# Predictions of a model fitted to DFT for real and hypothetical materials (not simulated directly)

We ran ML-r²SCAN+rVV10 on Sn<sub>3</sub>ZrAs<sub>2</sub>Se<sub>7</sub> (P2<sub>1</sub>/c) (T = 300 K) and found that its lattice thermal conductivity κ<sub>pure</sub> of isotopically pure material is 0.75 W/m·K.

When Y2Sc2Br3N2Cl3 (C2/m) is calculated with ML-r²SCAN+rVV10, the formation energy is -2.31 eV/atom.

When Ni<sub>4</sub>MnP (C2/m) is calculated with ML-r²SCAN, the ω<sub>p</sub> is 3.23 eV.

We ran ML-r²SCAN on Ni<sub>4</sub>Se<sub>3</sub>SO<sub>16</sub> (C2/c) and found that its hole effective mass m<sub>h</sub>* is 9.3 m0.

We ran ML-r²SCAN, without spin-orbit coupling, over all directions on AgYGe<sub>2</sub>O<sub>4</sub> (Fmm2) and found that its CBM effective mass is 0.55 m0.

When CaLaZrSi3 (Fmmm) is calculated with ML-r²SCAN, the shear elastic modulus is 57 GPa.

We ran ML-r²SCAN on Sc4CrAg2Bi (R-3m) and found that its shear elastic modulus is 31.9 GPa.

When Nb<sub>2</sub>Ti<sub>9</sub>HfCN<sub>11</sub> (Cm) is calculated with ML-r²SCAN, the formation energy is -1.75 eV/atom.

When ordered InBr<sub>2.25</sub>Cl<sub>0.75</sub>O<sub>9</sub> (P6<sub>3</sub>) is calculated with ML-r²SCAN, the shear elastic modulus is 14.2 GPa.

When LaZn/GaN(000-1) is calculated with ML-r²SCAN with HSE06 band edges (remark: this method failed a lab check), the electron barrier height is 1.01 eV.

When Be<sub>2</sub>KNH<sub>2</sub> (Cmcm) is calculated with ML-r²SCAN, the hole effective mass m<sub>h</sub>* is 1.54 m0.

When NbGaBa<sub>4</sub>O<sub>8</sub> (P2<sub>1</sub>/c) is calculated with ML-r²SCAN, the high-frequency dielectric constant is 4.01.

When Fe<sub>3</sub>Te<sub>2</sub>O<sub>6</sub>F<sub>2</sub> (C2/m) is calculated with ML-r²SCAN+U+rVV10, the estimated band gap is 2.28 eV.

When CdCs<sub>2</sub>Ge (Cmcm) is calculated with ML-HSE, the estimated band gap is 0.64 eV.

We ran ML-GGA-PBEsol on Au<sub>5</sub>Pd<sub>2</sub> (C2/m) and found that its resistivity ρ at 300 K is 3.68 μΩ-cm.

We ran ML-r²SCAN on CuSr<sub>3</sub> (Pnma) and found that its estimated band gap is 0.00 eV.

We ran ML-r²SCAN+rVV10 on the (100) surface plane of Sc<sub>3</sub>CsO<sub>5</sub> (P2<sub>1</sub>/m) and found that its surface formation energy is 0.51 J m⁻².

When TiN(001)/Li<sub>2</sub>CO<sub>3</sub>(001) is calculated with ML-r²SCAN+rVV10 (remark: this method failed a lab check), the ideal work of separation is 0.51 J m⁻².

We ran ML-r²SCAN on the (310) surface of Eu2W3O12 (C2/c) and found that its ionization potential is 7.62 eV.

When TcRe<sub>2</sub> (R-3m) is calculated with ML-r²SCAN, the estimated band gap is 0.00 eV.

When Ni2Se3 (P-3m1) is calculated with ML-r²SCAN+rVV10, the B<sub>0</sub> is 63 GPa.

We ran ML-r²SCAN on the amorphous Al<sub>2</sub>O<sub>3</sub>/Ru<sub>3</sub>La interface (remark: a learned potential made the glass) and found that its rigid work of separation is 2.02 J m⁻².

When Cl on Se's site in RhSbSe (P213) is calculated with ML-r²SCAN with HSE06 band edges (remark: further charges may be stable), the ε(+/0) − E<sub>v</sub> is 1.13 eV.

We ran an ML model of a learned potential on As<sub>50</sub>Ga<sub>9</sub>Te<sub>5</sub>Se<sub>36</sub> glass and found that its mass density (ρ) is 4.57 g/cc.

We ran ML-r²SCAN+rVV10 with HSE06 band edges on the cubic Si(110)/tetragonal Ba<sub>3</sub>SiO<sub>5</sub>(112) heterointerface and found that its E<sub>v</sub>(Si) - E<sub>v</sub>(Ba<sub>3</sub>SiO<sub>5</sub>) is 0.65 eV.

We ran ML-r²SCAN on the (100) surface of YVSn3 (I4/mmm) and found that its chlorine adsorption energy calculated with the r²SCAN functional is -2.34 eV.

When the (011) surface plane of Cu<sub>4</sub>LaSr (Immm) is calculated with ML-r²SCAN, the surface formation energy is 0.85 J m⁻².

We ran ML-HSE06 + spin-orbit coupling on the Ge/SiGe (Ge fraction 0.59375) heterojunction, coherently strained to (110)-oriented InP (remark: this method failed a lab check) and found that its E<sub>v</sub>(Ge) - E<sub>v</sub>(Si<sub>0.40625</sub>Ge<sub>0.59375</sub>) is 0.23 eV.

We ran ML-r²SCAN with HSE06's shift on amorphous Ta82Co11Al7 oxynitride with 23% N (remark: a learned potential made the glass; this method failed a lab check) and found that its estimated band gap energy by the Tauc method is 3.65 eV.

We ran ML-r²SCAN+rVV10 with HSE06 band edges on trigonal CaO<sub>2</sub>H<sub>2</sub>(0001) with a hexagonal Ti(0001) overlayer (remark: this method failed a lab check) and found that its electron barrier height is 1.25 eV.

When cubic GaP(100) with a hexagonal BaAg<sub>5</sub>(11-21) overlayer is calculated with ML-r²SCAN+rVV10 with HSE06 band edges (remark: this method failed a lab check), the electron barrier height is 1.37 eV.

When α-Po(100) covered by orthorhombic InS(010) is calculated with ML-r²SCAN+rVV10 (remark: this method failed a lab check), the ideal work of separation is 0.59 J m⁻².